Values estimated by a neural network for materials that may not exist (not first-principles results).

compound & space group & functional & bulk modulus [GPa] \\
\hline
rhombohedral Ba$_2$RuGe$_3$ & R$\bar{3}$m & ML-r²SCAN+rVV10 & 58 \\
Be2NbAlH12C6N16 & I-42m & ML-r²SCAN+rVV10 & 24.7 \\
monoclinic CoLa$_2$F$_8$ & C2/m & ML-r²SCAN+U+rVV10 & 83 \\
monoclinic PdPbAl & P2/m & ML-r2SCAN meta-GGA & 78 \\
triclinic In$_2$AsPO$_8$ & P$\bar{1}$ & ML-r2SCAN meta-GGA & 133 \\
PbZr4Pt3 & P63/mmc & ML-r2SCAN meta-GGA & 144 \\
tetragonal Sc$_2$Re$_2$Bi$_3$B$_6$Pd$_2$ & P4/mmm & ML-r2SCAN meta-GGA & 86 \\
trigonal HgTl$_2$Te$_2$ & P$\bar{3}$m1 & ML-r²SCAN+rVV10 & 23.9 \\
MnRu4ZnIn2 & P-3c1 & ML-r2SCAN meta-GGA & 186 \\
monoclinic ScCa$_5$Be$_2$Hf$_{10}$ & C2/m & ML-r2SCAN meta-GGA & 51.7 \\
C10H10Br4MnN2 & C2/c & ML-r²SCAN+rVV10 & 18.2 \\
CuGaSbIr & F-43m & ML-r2SCAN meta-GGA & 138 \\
hexagonal Si$_7$Mo$_3$N$_{12}$ & P6$_3$/mcm & ML-r2SCAN meta-GGA & 120 \\
cubic Ho$_3$Ni$_6$Mg$_2$ & Im$\bar{3}$m & ML-r2SCAN meta-GGA & 94 \\
tetragonal ScAu$_3$ & P4/mmm & ML-r2SCAN meta-GGA & 132 \\
Sc8Ni2In & C2/m & ML-r2SCAN meta-GGA & 71 \\
tetragonal Sr$_2$MgAgN & P4/mmm & ML-r2SCAN meta-GGA & 48.2 \\
CuScZrSe4 & Imma & ML-r2SCAN meta-GGA & 70 \\
hexagonal Li$_3$ScS$_3$ & P6/mmm & ML-r²SCAN+rVV10 & 53 \\
tetragonal Ta$_3$SiO$_6$ & I4$_1$/amd & ML-r²SCAN+U & 205 \\
orthorhombic HgCaOSe & P2$_1$2$_1$2$_1$ & ML-r2SCAN meta-GGA & 45.5 \\
monoclinic La$_3$Sc$_6$Re$_3$C$_{14}$ & P2/c & ML-r2SCAN meta-GGA & 155 \\
monoclinic Pb$_2$GeSe$_4$ & P2$_1$/c & ML-r2SCAN meta-GGA & 19.5 \\
Ti4PtNi & F-43m & ML-r2SCAN meta-GGA & 162 \\